monoclinic RaS8O4F4·4H2O [P2_1/m, monoclinic]; ML-HSE06; predicted band gap: 4.19 eV
amorphous B92Ta8 oxide; ML-r2SCAN+rVV10 (remark: a learned potential made the glass); formation energy: -2.61 eV/atom
4H-SiC–amorphous Hf0.8Mg0.2O1.1N0.47 interface; ML-r2SCAN with hybrid band edges (remark: a learned potential made the glass; this method failed a lab check); electron barrier: 0.22 eV
Ru (0001) contact on SrMg2N2 (0001); ML-r2SCAN+rVV10 with HSE06 band edges (remark: this method failed a lab check); electron barrier: 1.91 eV
Sb13Se6S81 glass (at.%); an ML model of a learned potential; density: 2.78 g/cm³
monoclinic Zr3ZnB [Cc, monoclinic]; ML-r2SCAN; energy of formation: -0.40 eV/atom
orthorhombic YHfPdCu [Amm2, orthorhombic]; ML-r2SCAN; plasma frequency: 3.28 eV
BaSb9Ge2S8 [P4/nmm]; ML-r2SCAN; bulk modulus: 30.0 GPa
(In2O3)0.481(SiO2)0.519 glass; ML-r2SCAN+rVV10 (remark: a learned potential made the glass); density: 5.31 g/cm³
GaAs0.5P0.5/MgSe on GaAs0.8125Sb0.1875(001); ML-HSE06 + spin-orbit coupling (remark: this method failed a lab check); hole barrier from the first layer into the second: 1.71 eV
amorphous Co52Si48 oxide; ML-r2SCAN (remark: a learned potential made the glass); static dielectric constant: 6.99
W5Ni2Rh3Ir6 [Pm], (011) surface; ML-r2SCAN; surface energy: 2.98 J/m2
crystalline Zr3TiC4 on top of amorphous ZrO2; ML-r2SCAN (remark: a learned potential made the glass); unrelaxed work of separation: 2.38 J/m²
MgPd4Sn3 [I4/mmm]; ML-r2SCAN; energy of formation: -0.48 eV/atom
amorphous Y54Si42Hf4 oxynitride with 39% N; an ML model of a learned potential; density: 4.49 g/cm³
monoclinic KTlBiF6(100) surface [P2_1/c, monoclinic]; ML-r2SCAN; ionization energy: 6.83 eV
trigonal Sn2Zr4N3(0001) surface [P-3m1, trigonal]; ML-r2SCAN; work function: 4.95 eV
orthorhombic Ba3Sc2P4 [Pnna, orthorhombic]; ML-r2SCAN+rVV10; energy of formation: -1.41 eV/atom
monoclinic MgIn3Si3Rh2Au [P2/c, monoclinic]; ML-r2SCAN; predicted band gap: 0.00 eV
orthorhombic RhNi4 [Ccce, orthorhombic], Ni vacancy migration, path: the easiest; ML-r2SCAN on a learned potential's paths; migration barrier: 1.02 eV
monoclinic CaAl2F8(010) surface [C2/c, monoclinic]; ML-r2SCAN; surface energy: 0.48 J/m2
hexagonal ScAuGe(20-21) surface [P-62m, hexagonal]; ML-r2SCAN; surface energy: 1.25 J/m2
monoclinic MgZn7Se8 [Cc, monoclinic], N-on-Se substitution; ML-r2SCAN with HSE06 band edges (remark: further charges may be stable); transition level above valence band (0/-1): 0.11 eV
tetragonal Ti3Tc2Sn [P4/mmm, tetragonal]; ML-r2SCAN (remark: without LO-TO splitting); top optical phonon: 326 cm-1
I4/mmm In(101) on I41/a BaAu2O4(100); ML-r2SCAN+rVV10 with HSE06 band edges (remark: this method failed a lab check); electron barrier: 0.92 eV
Ac5CoFe4O15 [P1]; ML-HSE06; predicted band gap: 2.77 eV
rhombohedral K3Cr3GeO8 [R-3m, rhombohedral]; ML-r2SCAN+U; mean electron mass: 1.79 m_e
Er2Fe3Al [R-3m], (10-17) surface; ML-r2SCAN; surface energy: 1.65 J/m2
(SiO2)0.93(Y2O3)0.07 glass; ML-r2SCAN (remark: a learned potential made the glass); formation energy: -3.01 eV/atom
monoclinic Ta2Ni3Se8 [Cm, monoclinic]; ML-GW (G0W0@r2SCAN); predicted band gap: 0.55 eV
Tb2Y2Th4Si3C3 [R-3m]; ML-r2SCAN; shear modulus: 51 GPa
Ir3Si on top of amorphous ZrO2; ML-r2SCAN (remark: a learned potential made the glass; this method failed a lab check); effective work function: 4.66 eV